Estimates from a network trained on simulations (not simulated directly).

Calculations on Hf8Ho8Te7Se (I41/amd, no. 141) with ML-DFT (r2SCAN) yield a wavelength of the dip in R(λ) of 472 nm. Calculations on AlMgRu2 (P4/mmm, no. 123) with ML-DFT (r2SCAN) yield a wavelength of the dip in R(λ) of 502 nm. With ML-DFT (r2SCAN), we obtain for La2Pd3CuPt4 (P-4m2) a wavelength of the dip in R(λ) of 539 nm. With ML-DFT (r2SCAN), we obtain for Pd7Ni8Cu2Zn7 (F-43m, no. 216) a wavelength of the dip in R(λ) of 478 nm. Calculations on SnAg5La6 (Immm, no. 71) with ML-DFT (r2SCAN) yield a wavelength of the dip in R(λ) of 510 nm. With ML-DFT (r2SCAN), we obtain for Os2Ca (Fd-3m, no. 227) a wavelength of the dip in R(λ) of 543 nm. With ML-DFT (r2SCAN), we obtain for Ba9Ti8Ga4Cu16Sn3 (P-4m2) a wavelength of the dip in R(λ) of 472 nm. With ML-DFT (r2SCAN), we obtain for Au7RhZnMg12 (Pmm2, no. 25) a wavelength of the dip in R(λ) of 566 nm. Calculations on Sn6CoLa2 (P-4n2, no. 118) with ML-DFT (r2SCAN) yield a wavelength of the dip in R(λ) of 462 nm. Calculations on Zr3CrC2Ge2 (P3m1, no. 156) with ML-DFT (r2SCAN) yield a wavelength of the dip in R(λ) of 487 nm. With ML-DFT (r2SCAN), we obtain for NiCa2Si (Amm2, no. 38) a wavelength of the dip in R(λ) of 462 nm. Calculations on Sr2YPtZn (Imm2) with ML-DFT (r2SCAN) yield a wavelength of the dip in R(λ) of 423 nm. Calculations on IrTa3Nb2 (P63/mmc, no. 194) with ML-DFT (r2SCAN) yield a wavelength of the dip in R(λ) of 516 nm. Calculations on Ga10PdSr2 (I4/mmm, no. 139) with ML-DFT (r2SCAN) yield a wavelength of the dip in R(λ) of 625 nm. With ML-DFT (r2SCAN), we obtain for LaMg5 (P-62m) a wavelength of the dip in R(λ) of 466 nm. Calculations on NiAl2Ca3 (P-3m1, no. 164) with ML-DFT (r2SCAN) yield a wavelength of the dip in R(λ) of 570 nm. With ML-DFT (r2SCAN), we obtain for HfZr4Ru (C2/m) a wavelength of the dip in R(λ) of 503 nm. Calculations on Ag18AsIr2Se10S7 (P4mm, no. 99) with ML-r2SCAN+rVV10 yield a wavelength of the dip in R(λ) of 525 nm. Calculations on Sc3GeGa2AlSn2 (Amm2) with ML-DFT (r2SCAN) yield a wavelength of the dip in R(λ) of 489 nm. With ML-DFT (r2SCAN), we obtain for Cd2V4Ti2Rb2As7 (P21/m, no. 11) a wavelength of the dip in R(λ) of 543 nm. With ML-DFT (r2SCAN), we obtain for Sc3Ge4In2 (P-3m1, no. 164) a wavelength of the dip in R(λ) of 464 nm. Calculations on Ba2ZnSi3Bi3 (C2/m) with ML-r2SCAN+rVV10 yield a wavelength of the dip in R(λ) of 572 nm. With ML-DFT (r2SCAN), we obtain for Hf2V2Zn4Si2Pd11 (Cm) a wavelength of the dip in R(λ) of 526 nm. With ML-DFT (r2SCAN), we obtain for Ti7B10C2 (Immm, no. 71) a wavelength of the dip in R(λ) of 520 nm. With ML-DFT (r2SCAN), we obtain for Gd6SiAg3Te2O24 (P-62m, no. 189) a wavelength of the dip in R(λ) of 538 nm. Calculations on OsTc2N (P-6m2, no. 187) with ML-DFT (r2SCAN) yield a wavelength of the dip in R(λ) of 571 nm. Calculations on Pt4Ni3Sc (I4/mmm, no. 139) with ML-DFT (r2SCAN) yield a wavelength of the dip in R(λ) of 557 nm. With ML-DFT (r2SCAN), we obtain for CuSr3O (Pm-3m, no. 221) a wavelength of the dip in R(λ) of 526 nm. Calculations on MgPd6Cr (P4/mmm, no. 123) with ML-DFT (r2SCAN) yield a wavelength of the dip in R(λ) of 455 nm. Calculations on AlAg11Ca (C2/m, no. 12) with ML-DFT (r2SCAN) yield a wavelength of the dip in R(λ) of 517 nm. With ML-DFT (r2SCAN), we obtain for Fe4SrAs3 (P4/mmm, no. 123) a wavelength of the dip in R(λ) of 444 nm. With ML-DFT (r2SCAN), we obtain for Al10Mn2Y (Cmcm, no. 63) a wavelength of the dip in R(λ) of 498 nm.